Machine-learning estimates, not calculations

## diamond cubic elemental silicon, sodium interstitial defect neighboring a nickel interstitial defect
ML-predicted HSE06 results
pairing energy for EF at the VBM (> 0 is attractive): 0.06 eV

## zinc blende indium monophosphide (#216), beryllium dopant on an indium site neighboring an iron interstitial defect
ML-estimated HSE06 results
pairing energy for (Be_In-Fe_i)^{0} from Be_In^{1-} + Fe_i^{1+} (> 0 is attractive): 0.67 eV

## argutite (germanium(IV) oxide), copper dopant on a germanium site neighboring a chlorine interstitial defect
ML-estimated HSE06 results
pairing energy for (Cu_Ge-Cl_i)^{1-} from Cu_Ge^{2-} + Cl_i^{1+} (> 0 is attractive): 2.08 eV

## wurtzite AlN (P63mc), Lu on Al's site next to Ti on Al's site
surrogate HSE06 results
pairing energy for (Lu_Al-Ti_Al)^{1-} from Lu_Al^{0} + Ti_Al^{1-} (> 0 is attractive): 0.29 eV

## alpha-aluminum(III) oxide, sodium dopant on an aluminum site neighboring a tin dopant on an aluminum site
ML-predicted HSE06 results
pairing energy for EF at the VBM (> 0 is attractive): -0.22 eV

## cubic BAs (F-43m), As on B's site next to I on As's site
estimated HSE06 results
pairing energy for EF at the VBM (> 0 is attractive): -1.63 eV

## 4H-carborundum, antimony dopant on a carbon site neighboring a titanium dopant on a silicon site
ML-HSE06 results
pairing energy for (Sb_C-Ti_Si)^{2+} from Sb_C^{2+} + Ti_Si^{0} (> 0 is attractive): 0.74 eV

## 2H-tungsten(IV) sulfide, cadmium dopant on a tungsten site neighboring a titanium dopant on a tungsten site
ML-HSE06 results
pairing energy for (Cd_W-Ti_W)^{2-} from Cd_W^{1-} + Ti_W^{1-} (> 0 is attractive): 0.11 eV

## Cu2O (Pn-3m), Br on O's site next to N on O's site
estimated HSE06 results
pairing energy for (Br_O-N_O)^{2-} from Br_O^{1-} + N_O^{1-} (> 0 is attractive): -0.33 eV

## germanium-I, substitutional platinum neighboring a nitrogen interstitial defect
ML-HSE06 results
pairing energy for (Pt_Ge-N_i)^{0} from Pt_Ge^{0} + N_i^{0} (> 0 is attractive): 1.2 eV

## beta-gallium sesquioxide (#12), tin dopant on a gallium site neighboring a tellurium dopant on an oxygen site
ML-estimated HSE06 results
pairing energy for EF at the CBM (> 0 is attractive): -0.12 eV

## 2H-WSe2 (P63/mmc), Mo on W's site next to Mo on W's site
ML-predicted HSE06 results
pairing energy for (Mo_W-Mo_W)^{0} from Mo_W^{0} + Mo_W^{0} (> 0 is attractive): -0.16 eV

## hexagonal La2O3 (P-3m1), K on La's site next to interstitial Li
estimated HSE06 results
pairing energy for (K_La-Li_i)^{3-} from K_La^{2-} + Li_i^{1-} (> 0 is attractive): 0.05 eV

## monoclinic hafnium(IV) oxide, beryllium dopant on a hafnium site neighboring a vacant hafnium site
ML-HSE06 results
pairing energy for Fermi level at the host's own trapped hole's level (> 0 is attractive): 0.24 eV

## disilicon dinitride oxide (#36), boron dopant on a silicon site neighboring a lanthanum dopant on a silicon site
surrogate HSE06 results
pairing energy for (B_Si-La_Si)^{0} from B_Si^{0} + La_Si^{0} (> 0 is attractive): 1.63 eV

## ZB gallium monoarsenide, tantalum dopant on a gallium site neighboring a lithium interstitial defect
ML-predicted HSE06 results
pairing energy for (Ta_Ga-Li_i)^{3+} from Ta_Ga^{2+} + Li_i^{1+} (> 0 is attractive): -0.57 eV

## InGaZnO4 (P2/m), Ga on O's site next to Lu on In's site, an ordered alloy
ML-estimated HSE06 results
pairing energy for neutral defects (> 0 is attractive): 0.19 eV

## tetragonal rutile tin(IV) oxide, aluminum dopant on a tin site neighboring a beryllium dopant on a tin site
estimated HSE06 results
pairing energy for (Al_Sn-Be_Sn)^{1+} from Al_Sn^{0} + Be_Sn^{1+} (> 0 is attractive): 1.07 eV

## β-trisilicon tetranitride, beryllium interstitial defect neighboring a sodium interstitial defect
ML-HSE06 results
pairing energy for EF at the VBM (> 0 is attractive): -1.06 eV

## monoclinic zirconium(IV) oxide, niobium dopant on a zirconium site neighboring a nitrogen interstitial defect
ML-estimated HSE06 results
pairing energy for (Nb_Zr-N_i)^{2-} from Nb_Zr^{0} + N_i^{2-} (> 0 is attractive): 0.35 eV

## hafnium zirconate (#7), aluminum dopant on a zirconium site neighboring a potassium dopant on a hafnium site, ordered alloy phase
ML-estimated HSE06 results
pairing energy for (Al_Zr-K_Hf)^{0} from Al_Zr^{1-} + K_Hf^{1+} (> 0 is attractive): 1.76 eV

## α-beryllium monoxide, tungsten dopant on a beryllium site neighboring a vacant beryllium site
surrogate HSE06 results
pairing energy for (W_Be-Va_Be)^{0} from W_Be^{2+} + Va_Be^{2-} (> 0 is attractive): 2.94 eV

## anatase TiO2 (I41/amd), As on Ti's site next to a vacancy of Ti
ML-estimated HSE06 results
pairing energy for (As_Ti-Va_Ti)^{3-} from As_Ti^{1+} + Va_Ti^{4-} (> 0 is attractive): 0.74 eV

## ZnTe (F-43m), Sr on Zn's site next to interstitial C
ML-estimated HSE06 results
pairing energy for neutral defects (> 0 is attractive): 0.41 eV

## rhombohedral LaAlO3 (R-3c), Mg on Al's site next to Nb on La's site
ML-estimated HSE06 results
pairing energy for (Mg_Al-Nb_La)^{3+} from Mg_Al^{1+} + Nb_La^{2+} (> 0 is attractive): 0.31 eV

## wurtzite gallium mononitride (#186), cadmium dopant on a gallium site neighboring a hafnium dopant on a gallium site
ML-HSE06 results
pairing energy for (Cd_Ga-Hf_Ga)^{1+} from Cd_Ga^{0} + Hf_Ga^{1+} (> 0 is attractive): 0.17 eV

## ceria (ceric oxide) (#225), iron dopant on a cerium site neighboring a silicon dopant on an oxygen site
surrogate HSE06 results
pairing energy for EF at midgap (> 0 is attractive): 2.98 eV

## HfSiO4 (I41/amd), Be on Hf's site next to Y on Si's site
ML-predicted HSE06 results
pairing energy for (Be_Hf-Y_Si)^{0} from Be_Hf^{0} + Y_Si^{0} (> 0 is attractive): 2.44 eV

## α-quartz silicon(IV) oxide (#154), germanium dopant on a silicon site neighboring a lithium interstitial defect
ML-predicted HSE06 results
pairing energy for neutral defects (> 0 is attractive): 1.8 eV

## cubic scandium sesquioxide, rhenium dopant on a scandium site neighboring a silicon dopant on an oxygen site
ML-HSE06 results
pairing energy for (Re_Sc-Si_O)^{8+} from Re_Sc^{2+} + Si_O^{6+} (> 0 is attractive): -2.2 eV